BaCaPd4Si4 (Pmma) by ML-DFT (r2SCAN) → shear modulus of elasticity 35.1 GPa
V2InN (P63/mmc) by ML-DFT (r2SCAN) → shear modulus of elasticity 87 GPa
Sr3Cu4Ga4 (Immm) by ML-DFT (r2SCAN) → shear modulus of elasticity 22.5 GPa
Ba2SnTe3 (P-3m1) by ML-r2SCAN+rVV10 → shear modulus of elasticity 18.9 GPa